amorphous yttrium aluminum silicon oxide (Al/(Y+Al+Si) = 0.35, Si/(Y+Al+Si) = 0.3) / ML-r2SCAN (remark: a learned potential made the glass) / predicted Eg (with band tails) 4.50 eV
CaMgS2 (P4/mmm) / ML-r²SCAN+rVV10 / me* 0.38 mₑ
La6P2S3Si (C2/m) / ML-r²SCAN+rVV10 / shear modulus 45.2 GPa
As3Si2 (C2/m) / ML-r²SCAN+rVV10 / enthalpy of formation -0.04 eV/atom
(201)-oriented La2MoO12Y4 surface (P4/mbm), from the bulk band edges / ML-r2SCAN / VBM depth below vacuum 5.79 eV
amorphous SiO2/HfO2 with an oxide layer of 75% W and 25% Ca / ML-r2SCAN (remark: a learned potential made the glass; this method failed a lab check; the HfO2 is largely crystalline) / ΔVT -0.373 V
ordered Mg0.75Zn0.25O (Pmmm), N-on-O substitution (N_{O}) / ML-r²SCAN with HSE06 band edges (remark: further charges may be stable) / charge-state transition level (+1/0) referenced to the VBM 0.92 eV
I-4 boron arsenate (100) covered by I4/mcm copper dialuminide (110) / ML-r²SCAN+rVV10 with HSE06 band edges (remark: this method failed a lab check) / Schottky barrier height for electrons 1.16 eV